At the ML-r²SCAN+rVV10 level, a single Y ↔ Te site swap in Co2Te2Y5 in Cmcm (charge: 0) shows a defect formation energy E_form of a closely spaced antisite pair of 3.39 eV.

According to ML-HSE06 + spin-orbit coupling, the InGaP (18.75% In)–In0.5Al0.5As0.1875P0.8125 heterointerface (substrate: GaAs(001)) (remark: this method failed a lab check) has a valence-band offset (In0.1875Ga0.8125P minus In0.5Al0.5As0.1875P0.8125) of 0.24 eV.

According to ML-r²SCAN with HSE06 band edges, a Ti interstitial in As2O6TiZn in Cm (under the most favorable growth conditions for the defect) (remark: further charges may be stable) has a defect formation energy at mid-gap of 3.58 eV.

According to ML-r²SCAN, Sr2Zn3Sn5 in Ibam has a K0 of 50.2 GPa.

At the ML-r²SCAN+rVV10 level, the (0 0 1) facet of H4PdSr2 in P21/c shows a γ_surf of 0.70 J m⁻².

At the ML-r²SCAN+rVV10 level, CsHgLiSe2 in I-4m2 shows an effective mass of holes of 0.87 m₀.

At the ML-r²SCAN level, Co3LaY4 in I4/mcm shows a shear modulus G of 18.6 GPa.

According to ML-r²SCAN with HSE06 band edges, a K interstitial in Dy3K4NdTe8 in R-3m (under the most favorable growth conditions for the defect) (remark: further charges may be stable) has a defect formation energy at mid-gap of 0.83 eV.

At the ML-r²SCAN+rVV10 level, the (3 3 1) facet of Cl6Cs2Pa in Fm-3m (from the bulk band edges) shows an ionization energy of 4.50 eV.

According to ML-r²SCAN, a-HfSiO4 with a PbPt metal gate (remark: a learned potential made the glass; this method failed a lab check) has an effective work function of the metal on the dielectric of 4.33 eV.

According to ML-r²SCAN+rVV10, melt-quenched amorphous Se43Mg39S18 (remark: a learned potential made the glass) has a mass density of 3.54 g/cm3.

At the ML-LDA level, the (11-20) facet of Pr2Rh3Si in R-3m shows a work function Φ of 3.70 eV.

At the ML-r²SCAN level, Ti2Ga3 on diamond(001) shows an interface energy of 3.58 J m⁻².

At the ML-r²SCAN+D3 level, melt-quenched amorphous Se67Te12Si11Ga10 (remark: a learned potential made the glass) shows an E_form of -0.22 eV/atom.

At the ML-r²SCAN level, CuCoO2 in P63/mmc (remark: without LO-TO splitting) shows a highest Γ-point phonon frequency of 748 cm⁻¹.

At the ML-r²SCAN level, Cr6Pd2SeTe6Y6 in P1 shows a plasma frequency ωp of 1.28 eV.

At the ML-PBEsol level, GaMnRu2 in Fm-3m shows a room-temperature resistivity of 33.1 micro-ohm cm.

According to ML-r²SCAN+rVV10 with HSE06 band edges, the CaS (100) (Fm-3m)/BaSe3 (001) (P-421m) heterojunction has a valence-band offset (CaS minus BaSe3) of 0.74 eV.

According to ML-r²SCAN+rVV10, an Al (110) (Fm-3m)/Ho2O3 (110) (Ia-3) junction (remark: this method failed a lab check) has a W_sep of 1.57 J m⁻².

At the ML-r²SCAN+rVV10 level, melt-quenched amorphous SiO2-doped Ta2O5 (18.2 mol% SiO2) (remark: a learned potential made the glass) shows a mass density of 6.94 g/cm3.

According to ML-r²SCAN+U, Co3H2Na2O10V2 in C2/m has a conduction-band effective mass of 12.7 m₀.

At the ML-r²SCAN level, the (100) surface of YRuRh5 in P4/mmm shows a work function Φ of 4.24 eV.

According to ML-r²SCAN+rVV10, P21/c LaTaO4(001) on P21/c TaON(100) (remark: this method failed a lab check) has a W_sep of 1.42 J m⁻².

At the ML-r²SCAN level, the (10-10) surface of Zr5Sn3O in P63/mcm shows a work function Φ of 4.29 eV.